| Compound | Symmetry | Functional | Electron effective mass [m₀] |
|---|---|---|---|
| LaGd7O12 | C2/c | ML-r2SCAN | 0.67 |